Estimated by a model fitted to DFT

LaB₆(111) with a La(111) overlayer
functional: ML-r2SCAN+rVV10
remark: this method has passed no lab check, and failed one on pairs that react
separation work: 1.92 J/m²

Im-3m W(111) on I4/mmm OsAl2(001)
functional: ML-r2SCAN+rVV10
remark: this method failed a lab check: work of separation
ideal work of separation (W_sep): 3.95 J/m²

Im-3m K(110) on R-3m B6As(10-11)
functional: ML-r2SCAN+rVV10
remark: this method failed a lab check: work of separation
ideal work of separation (W_sep): 1.28 J/m²

LaPb₃(100) covered by Nb₃Pt(110)
functional: ML-r2SCAN+rVV10
ideal work of separation (W_sep): 2.56 J/m²

cubic CsPbBr₃(100) covered by K₂PtS₂(011)
functional: ML-r2SCAN+rVV10
ideal work of separation (W_sep): 0.44 J/m²

CuSe₂(001) covered by Ir(111)
functional: ML-r2SCAN+rVV10
ideal work of separation (W_sep): 2.45 J/m²

Li(100) covered by Nb(100)
functional: ML-r2SCAN+rVV10
ideal work of separation (W_sep): 1.65 J/m²

TaB(111) covered by HfB₂(0001)
functional: ML-r2SCAN+rVV10
ideal work of separation (W_sep): 5.7 J/m²

Er₂O₂Se(0001) covered by ferroelectric orthorhombic HfO₂(100)
functional: ML-r2SCAN+rVV10
ideal work of separation (W_sep): 1.4 J/m²

LaCu₂(10-11) covered by NdPt₂(110)
functional: ML-r2SCAN+rVV10
ideal work of separation (W_sep): 2.84 J/m²

YGe₃(021) covered by TiRe(111)
functional: ML-r2SCAN+rVV10
ideal work of separation (W_sep): 4.11 J/m²

LiF(100) covered by TaB(111)
functional: ML-r2SCAN+rVV10
remark: this method failed a lab check: work of separation
ideal work of separation (W_sep): 0.71 J/m²

Ni₃S₂(21-31) covered by Pt₂Si(100)
functional: ML-r2SCAN+rVV10
ideal work of separation (W_sep): 1.51 J/m²

P4/nmm ZrSiS(001) on Pnma Cr3C2(001)
functional: ML-r2SCAN+rVV10
ideal work of separation (W_sep): 2.19 J/m²

SrTe(100) covered by BaS(100)
functional: ML-r2SCAN+rVV10
ideal work of separation (W_sep): 0.89 J/m²

CuGaSe₂(101) covered by Ru(10-11)
functional: ML-r2SCAN+rVV10
remark: this method failed a lab check: work of separation
ideal work of separation (W_sep): 2.32 J/m²

YNi₂(100) covered by TmAu(100)
functional: ML-r2SCAN+rVV10
ideal work of separation (W_sep): 3.21 J/m²

Na(110) covered by W₂C(101)
functional: ML-r2SCAN+rVV10
ideal work of separation (W_sep): 1.56 J/m²

FeNi(001) covered by TaRu(111)
functional: ML-r2SCAN+rVV10
ideal work of separation (W_sep): 4.23 J/m²

R32 Ni3Se2(01-12) on Fm-3m ErAs(100)
functional: ML-r2SCAN+rVV10
ideal work of separation (W_sep): 0.88 J/m²

Ga₂AsP(112) [zincblende (110)] covered by NbAs₂(001)
functional: ML-r2SCAN+rVV10
remark: this method failed a lab check: work of separation
ideal work of separation (W_sep): 1.82 J/m²

Zr₅Te₆(11-20) covered by LaPd₃(110)
functional: ML-r2SCAN+rVV10
ideal work of separation (W_sep): 2.43 J/m²

Pt(111) covered by HfSiS(001)
functional: ML-r2SCAN+rVV10
ideal work of separation (W_sep): 1.79 J/m²

Pt₂Ge₃(100) covered by AuSn₄(110)
functional: ML-r2SCAN+rVV10
ideal work of separation (W_sep): 2.16 J/m²